- IrPt₆SbSr₂ (space group R-3m): ML-DFT-r2SCAN ε″ (interband, 1.5 eV) 26.0
- Au₂BIr₃Mg₃ (space group P-62m): ML-DFT-r2SCAN ε″ (interband, 1.5 eV) 21.2
- GaGeMo₄Ni₂ (space group F-43m): ML-DFT-r2SCAN ε″ (interband, 1.5 eV) 34.8
- SrHf5N6 (space group P21212): ML-DFT-r2SCAN ε″ (interband, 1.5 eV) 12.5
- Fe2Ni3RuPt6 (space group R-3m): ML-DFT-r2SCAN ε″ (interband, 1.5 eV) 40.2
- LaPd₄Sc (space group R-3m): ML-DFT-r2SCAN ε″ (interband, 1.5 eV) 28.0
- B₂Co₂La₂N₃Y (space group I4/mmm): ML-DFT-r2SCAN ε″ (interband, 1.5 eV) 12.6
- B₅Bi₂Br₂Cl₂Ga₅ (space group P3m1): ML-DFT-r2SCAN ε″ (interband, 1.5 eV) 2.66
- Ag₆LaPt₆ (space group Immm): ML-DFT-r2SCAN ε″ (interband, 1.5 eV) 23.3
- Hf3Zr3TiN8 (space group R-3m): ML-DFT-r2SCAN ε″ (interband, 1.5 eV) 2.74
- InSnSrZn₂ (space group P4/nmm): ML-DFT-r2SCAN ε″ (interband, 1.5 eV) 16.7
- Ag₂BaSb₂ (space group I4/mmm): ML-DFT-r2SCAN ε″ (interband, 1.5 eV) 15.4
- Ag₃Ga₂Mg₄₆Ni₂Sc₃ (space group P4/nmm): ML-DFT-r2SCAN ε″ (interband, 1.5 eV) 36.2
- CaSc13Si13Ni2Mo3 (space group P-3m1): ML-DFT-r2SCAN ε″ (interband, 1.5 eV) 21.3
- Al₄La₂Li₂PtSi₂ (space group I4₁md): ML-DFT-r2SCAN ε″ (interband, 1.5 eV) 24.6
- Ir₂PdTi₃ (space group P-3m1): ML-DFT-r2SCAN ε″ (interband, 1.5 eV) 23.8